{"compound": "non-crystalline B₁₆.₇Nb₁₂.₂P₃.₅Na₂.₄O₆₅.₃", "method": "ML-r²SCAN+rVV10", "remark": "a learned potential made the glass", "elastic modulus [GPa]": 49.4}
{"compound": "amorphous Al42B32Si19Mo7 oxide", "method": "ML-r²SCAN+rVV10", "remark": "a learned potential made the glass", "elastic modulus [GPa]": 74}
{"compound": "non-crystalline (Te₀.₆₆Si₀.₂₁Ti₀.₁₃)O₂", "method": "ML-r²SCAN+rVV10", "remark": "a learned potential made the glass", "elastic modulus [GPa]": 52.3}
{"compound": "melt-quenched amorphous 48.6HfO2-13B2O3-21.5SiO2-16.9ZrO2 (mol%)", "method": "ML-r²SCAN+rVV10", "remark": "a learned potential made the glass", "elastic modulus [GPa]": 103}
{"compound": "non-crystalline germanium-antimony-tellurium (6 at.% Ge, 64 at.% Sb and 30 at.% Te)", "method": "ML-r²SCAN+rVV10", "remark": "a learned potential made the glass", "elastic modulus [GPa]": 26.9}
{"compound": "amorphous Mg50N24Zr17Bi9 oxide", "method": "ML-r²SCAN+rVV10", "remark": "a learned potential made the glass", "elastic modulus [GPa]": 100}
{"compound": "non-crystalline Ta₁₇.₂Bi₈.₇Ti₃.₉Sc₂.₆O₆₇.₆", "method": "ML-r²SCAN+rVV10", "remark": "a learned potential made the glass", "elastic modulus [GPa]": 82}
{"compound": "amorphous C89B11 at 2.254 g/cm³", "method": "ML-r²SCAN+rVV10", "remark": "a learned potential made the glass", "elastic modulus [GPa]": 281}
{"compound": "non-crystalline Si₂₂.₁Ta₅.₁La₄.₈Sr₂O₆₆", "method": "ML-r²SCAN+rVV10", "remark": "a learned potential made the glass", "elastic modulus [GPa]": 66}
{"compound": "non-crystalline La₁₅.₁Zr₁₂.₃W₇.₇O₅₄.₆N₁₀.₄", "method": "ML-r²SCAN+rVV10", "remark": "a learned potential made the glass", "elastic modulus [GPa]": 90}
{"compound": "non-crystalline silicon-antimony-tellurium-selenium (7 at.% Si, 3 at.% Sb, 85 at.% Te and 5 at.% Se)", "method": "ML-r²SCAN+rVV10", "remark": "a learned potential made the glass", "elastic modulus [GPa]": 18.4}
{"compound": "non-crystalline SiN₀.₁₇₆ (ρ = 2.271 g/cm³)", "method": "ML-r²SCAN+rVV10", "remark": "a learned potential made the glass", "elastic modulus [GPa]": 119}
{"compound": "amorphous Lu93La7 oxide", "method": "ML-r²SCAN+rVV10", "remark": "a learned potential made the glass", "elastic modulus [GPa]": 115}
{"compound": "amorphous Ge27Sb33Se40", "method": "ML-r²SCAN+rVV10", "remark": "a learned potential made the glass", "elastic modulus [GPa]": 28.0}
{"compound": "non-crystalline Si₂₁.₇B₁₁.₅P₁.₇O₆₅", "method": "ML-r²SCAN+rVV10", "remark": "a learned potential made the glass", "elastic modulus [GPa]": 47.1}
{"compound": "amorphous iron-cobalt-boron (68 at.% Fe, 12 at.% Co and 20 at.% B)", "method": "ML-r2SCAN", "remark": "a learned potential made the glass; the modulus is about 15% above a fully relaxed glass's", "elastic modulus [GPa]": 178}
{"compound": "non-crystalline Al₁₃.₂Nb₁₀.₅Hf₁₀.₁O₆₆.₂", "method": "ML-r²SCAN+rVV10", "remark": "a learned potential made the glass", "elastic modulus [GPa]": 123}
{"compound": "non-crystalline Al₄H (ρ = 1.967 g/cm³)", "method": "ML-r²SCAN+rVV10", "remark": "a learned potential made the glass", "elastic modulus [GPa]": 77}
{"compound": "amorphous Ti81Y19 oxide", "method": "ML-r²SCAN+rVV10", "remark": "a learned potential made the glass", "elastic modulus [GPa]": 124}
{"compound": "non-crystalline Ti₂₁.₁La₁₄.₇O₆₄.₂", "method": "ML-r²SCAN+rVV10", "remark": "a learned potential made the glass", "elastic modulus [GPa]": 99}
{"compound": "non-crystalline Zr₁₇.₅Si₇.₄Hf₇.₁Al₁.₇O₆₆.₄", "method": "ML-r²SCAN+rVV10", "remark": "a learned potential made the glass", "elastic modulus [GPa]": 121}
{"compound": "amorphous zirconium-titanium-molybdenum-boron (38 at.% Zr, 25 at.% Ti, 11 at.% Mo and 26 at.% B)", "method": "ML-r2SCAN", "remark": "a learned potential made the glass; the modulus is about 15% above a fully relaxed glass's", "elastic modulus [GPa]": 118}
{"compound": "non-crystalline (Hf₀.₆₈Ge₀.₃₂)O₂", "method": "ML-r²SCAN+rVV10", "remark": "a learned potential made the glass", "elastic modulus [GPa]": 120}
{"compound": "non-crystalline bismuth-nitrogen (64 at.% Bi and 36 at.% N, ρ = 2.604 g/cm³)", "method": "ML-r²SCAN+rVV10", "remark": "a learned potential made the glass", "elastic modulus [GPa]": 62}
{"compound": "non-crystalline B₂₀.₈Hf₁₉.₂O₄₀.₈N₁₉.₂", "method": "ML-r²SCAN+rVV10", "remark": "a learned potential made the glass", "elastic modulus [GPa]": 117}
{"compound": "non-crystalline Al₂₃.₃Ca₁₀.₁La₇.₈B₄.₆O₃₅.₈N₁₈.₅", "method": "ML-r²SCAN+rVV10", "remark": "a learned potential made the glass", "elastic modulus [GPa]": 103}
{"compound": "non-crystalline zirconium-arsenic-antimony-tellurium (10 at.% Zr, 24 at.% As, 12 at.% Sb and 54 at.% Te)", "method": "ML-r²SCAN+rVV10", "remark": "a learned potential made the glass", "elastic modulus [GPa]": 22.8}
{"compound": "amorphous Ta70Mn30", "method": "ML-r2SCAN", "remark": "a learned potential made the glass; the modulus is about 15% above a fully relaxed glass's", "elastic modulus [GPa]": 137}
{"compound": "non-crystalline Hf₁₅.₄La₉.₇Zr₈.₂Ba₂.₅O₆₄.₂", "method": "ML-r²SCAN+rVV10", "remark": "a learned potential made the glass", "elastic modulus [GPa]": 108}
{"compound": "non-crystalline germanium-silicon-tellurium-selenium (5 at.% Ge, 29 at.% Si, 16 at.% Te and 50 at.% Se)", "method": "ML-r²SCAN+rVV10", "remark": "a learned potential made the glass", "elastic modulus [GPa]": 14.0}
{"compound": "non-crystalline Ge₃₉.₈O₂₁.₁N₃₉.₁", "method": "ML-r²SCAN+rVV10", "remark": "a learned potential made the glass", "elastic modulus [GPa]": 110}
{"compound": "non-crystalline Si₃₁.₈P₁.₃O₆₆.₉", "method": "ML-r²SCAN+rVV10", "remark": "a learned potential made the glass", "elastic modulus [GPa]": 66}